Surrogate-model predictions for materials that may not exist:

At the ML-r2SCAN level, SrMg₂PtGe in I4mm, #107 shows a bulk modulus of 63 GPa.
According to ML-r2SCAN+rVV10 with HSE06 band edges, Pb(111)/1L BiOBr (remark: this method failed a lab check) has an electron barrier of -0.4 eV.
At the ML-r2SCAN level, CaMoN₂ in P6₃/mmc, #194 shows a bulk modulus of 234 GPa.
At the ML-r2SCAN level, Ti₂PtN in Cmcm, #63 shows a shear modulus of 94 GPa.
At the ML-r2SCAN level, ordered NaBr₀.₅Cl₀.₅O₃ in P1̄, #2 shows a mean electron mass of 1.6 m_e.
According to an ML model of the study of a defect (r2SCAN, against HSE06's band edges), C on O's site in Y2SiO5 in C2/c (remark: further charges may be stable) has a defect's formation energy in mid-gap, under the growth that favours it of 3.8 eV.
At the ML-r2SCAN level, Rh₂Pt₈As in C2/m, #12 shows a plasma frequency of 3.6 eV.
According to ML-r2SCAN+D3, Se-Te-Ge-As glass (23 at.% Te, 13 at.% Ge and 8 at.% As, balance Se) (remark: a learned potential made the glass) has a predicted gap without tail states of 1.4 eV.